Machine-learning estimates, not calculations

β-Si3N4, interstitial Li in the first coordination shell of Mg at a site normally held by Si by ML-estimated HSE06 => binding energy in the neutral charge state 5.63 eV
3C-SiC, Pd_Si substitution beside germanium replacing a silicon atom by estimated HSE06 => fixed-charge binding energy for Ge_Si(0) + Pd_Si(+1) → Ge_Si–Pd_Si(+1) -0.1 eV
polar orthorhombic HfO2, nearest-neighbor pair of a Li interstitial and Lu on the Hf site by ML-HSE06 => defect-pair binding energy for Lu_Hf(0) + Li_i(+1) → Lu_Hf–Li_i(+1) 0.14 eV
α-quartz SiO2, nearest-neighbor pair of Lu at a Si site and F at an O site by estimated HSE06 => pair binding energy at total charge -2 0.03 eV
β-Ga2O3, substitutional Li on the Ga site and Mo at a site normally held by Ga on neighbouring sites by ML-HSE06 => energy released by the reaction Li_Ga(-2) + Mo_Ga(0) → Li_Ga–Mo_Ga(-2) 0.11 eV
α-GaN, Nb atom occupying a Ga site beside Mn replacing a Ga atom by surrogate HSE06 => binding energy of the complex formed via Mn_Ga(-1) + Nb_Ga(+1) → Mn_Ga–Nb_Ga(0) 0.88 eV